Estimates for ideal, clean interfaces

tetragonal Ir3Si(101) on a L21 Co2FeAl(111) substrate / ML-predicted r2SCAN+rVV10 / work of separation 4.17 J/m²
P63/mmc Ti2AlC(0001) on Im-3m Cs(111) / ML-predicted r2SCAN+rVV10 / work of separation 0.75 J/m²
cubic ZrRh3(111) on a trigonal SrSb2O6(11-20) substrate / ML-predicted r2SCAN+rVV10 (remark: this method failed a lab check: work of separation) / work of separation 2.94 J/m²
In(101) deposited on scheelite-type SrMoO4(112) / ML-predicted r2SCAN+rVV10 (remark: this method failed a lab check: a work of adhesion's change between two substrates) / work of separation 0.48 J/m²